Estimated by a model fitted to DFT

According to ML-predicted HSE06, C migration by the interstitial mechanism in La2O3 (P-3m1) (hexagonal, charge 0) has a diffusion barrier of 1.67 eV.
At the surrogate HSE06 level, the 1NN complex of the Si-on-B substitution with substitutional Hf on the B site in zinc-blende BN shows a binding energy (positive if they attract) (Hf_B(-1) + Si_B(+1) → Hf_B–Si_B(0)) of 1.42 eV.
At the ML-predicted HSE06 level, In occupying one Zr site adjacent to the La-on-Zr substitution in monoclinic ZrO2 (remark: shallow levels aren't counted) shows a 0/-2 thermodynamic level (from VBM) of 1.31 eV.
According to ML-predicted HSE06, a complex of Fe at an Al site and Mn in place of one Al atom in wurtzite AlN (P63mc) has a binding energy (positive if they attract) (Fe_Al(0) + Mn_Al(+1) → Fe_Al–Mn_Al(+1)) of 0.22 eV.
At the ML-predicted HSE06 level, a Mn_Ti substitution next to interstitial carbon in rutile TiO2 (P42/mnm) shows a binding energy of the complex formed via Mn_Ti(-1) + C_i(+2) → Mn_Ti–C_i(+1) of 0.66 eV.
At the estimated HSE06 level, the C-on-Si substitution paired with the Pd_Si substitutional defect at nearest-neighbour distance in 4H-SiC shows a complex binding energy, C_Si(0) + Pd_Si(+1) → C_Si–Pd_Si(+1) of 0.45 eV.
According to estimated HSE06, Ge on Cu's site next to a vacancy of O in cuprite Cu2O has a pair binding energy (Ge_Cu(-1) + v_O(0) → Ge_Cu–v_O(-1)) of 0.55 eV.
According to surrogate HSE06, carbon at an oxygen site beside a barium atom occupying a silicon site in α-quartz SiO2 has a E_B (neutral) of 5.2 eV.
At the ML-estimated HSE06 level, an interstitial Na atom and Li at a site normally held by Sn side by side in cassiterite (SnO2) (remark: shallow levels aren't counted) shows a E(+2/+1) − E_VBM of 0.12 eV.
According to ML-HSE06, the first-neighbour pair formed by substitutional Sb on the Zn site and a single Al atom replacing Zn in zinc-blende ZnTe has a neutral-state association energy of 1.32 eV.
According to surrogate HSE06, the 1NN complex of substitutional Re on the Hf site with a single Cu interstitial in Hf0.5Zr0.5O2 in hafnia's polar orthorhombic form, with Hf and Zr in alternate (001) planes (remark: shallow levels aren't counted) has a depth of the -2/-3 level below the CBM of 0.56 eV.
According to estimated r2SCAN, Ti migration by the interstitial mechanism in YOF (R-3m) (rhombohedral, charge +2) has a rate-limiting migration barrier of 1.76 eV.
According to estimated HSE06, the O vacancy with Be at a site normally held by Sn as its nearest neighbour in litharge-type SnO has a pair binding energy at total charge 0 of 0.84 eV.
According to ML-predicted HSE06, Si on Ga's site next to a vacancy of Ga in InGaZnO4 (P2/m) (an ordered alloy) has a binding energy for Si_Ga(+1) + v_Ga(-3) → Si_Ga–v_Ga(-2) of 1.39 eV.
At the estimated HSE06 level, a complex of S at a Ge site and a K atom at an interstitial site in diamond-cubic Ge shows a binding energy associated with S_Ge(0) + K_i(+1) → S_Ge–K_i(+1) of 0.69 eV.
At the surrogate HSE06 level, a complex of an indium atom occupying a gallium site and a nitrogen atom at an interstitial site in beta-Ga2O3 (remark: shallow levels aren't counted) shows a +1/0 level relative to the VBM of 2.31 eV.
According to ML-HSE06, interstitial Ga paired with an O atom at an interstitial site in zinc-blende GaSb (remark: shallow levels aren't counted) has a location of ε(+3/+1) above the valence band edge of 0.03 eV.
At the ML-estimated r2SCAN level, migration of interstitial Sc in Y2O3 (Ia-3) (bixbyite, charge +3) shows a migration enthalpy of 1.72 eV.
According to ML-predicted HSE06, As on Ga's site next to In on Ga's site in zinc-blende GaAs (remark: shallow levels aren't counted) has a +1/0 level below the conduction band minimum of 0.54 eV.
At the surrogate HSE06 level, Al on Si's site next to interstitial Li in β-Si3N4 shows a binding energy of the 0 complex of 0.77 eV.
At the surrogate HSE06 level, S at an O site beside N in place of one O atom in wurtzite ZnO (P63mc) shows a binding energy (positive if they attract) (Fermi level at the valence band's top) of 0.54 eV.
According to surrogate HSE06, a silicon atom occupying a gallium site paired with yttrium on the gallium site in wurtzite GaN has a Fermi-level-dependent binding energy at the conduction band's bottom of 0.14 eV.
According to surrogate HSE06, N substituting for C adjacent to substitutional Se on the C site in cubic diamond (C) has an association energy for N_C(0) + Se_C(+1) → N_C–Se_C(+1) of 3 eV.
According to surrogate HSE06, the Fe-on-Be substitution as a nearest neighbour of the W-on-Be substitution in wurtzite BeO has a binding energy, neutral complex from neutral partners of 0.93 eV.
According to ML-predicted HSE06, the 1NN complex of a single S atom replacing O with the Si_O substitutional defect in bixbyite In2O3 (remark: shallow levels aren't counted) has a ε(+8/+6) above the valence band maximum of 0.51 eV.
At the estimated HSE06 level, Sn substituting for Ge with one Zr atom in place of a host Si atom as its nearest neighbour in SiGe, ordered as zinc blende (the real alloy is random) shows a neutral binding energy of 0.07 eV.
According to surrogate HSE06, a vacancy of Mo next to interstitial Li in bulk 2H-MoS2 (remark: shallow levels aren't counted) has a E(-1/-2) − E_VBM of 0.82 eV.
According to ML-predicted HSE06, a phosphorus atom occupying an oxygen site beside a Fe_Al substitution in alpha-Al2O3 (R-3c) (remark: shallow levels aren't counted) has a E(+2/+1) − E_VBM of 2.23 eV.
At the ML-HSE06 level, the Na_Sr substitutional defect in the first coordination shell of a single Mo atom replacing Sr in tetragonal SrTiO3 (I4/mcm) shows a binding energy with the Fermi level at the host's own trapped hole's level of 0.2 eV.
At the ML-predicted HSE06 level, a complex of a Li_Hf substitution and Nb substituting for Hf in monoclinic HfO2 shows a binding energy at E_F = the host's own trapped hole's level of -0.34 eV.
According to ML-predicted HSE06, a nearest-neighbor pair of interstitial Ni and a missing Si atom in diamond cubic Si has a reaction energy gain for v_Si(-1) + Ni_i(0) → v_Si–Ni_i(-1) of 1.48 eV.
At the surrogate HSE06 level, a complex of a S atom occupying an O site and Sn at a Hf site in hafnon (HfSiO4) (remark: shallow levels aren't counted) shows a transition level above valence band (+2/0) of 1.52 eV.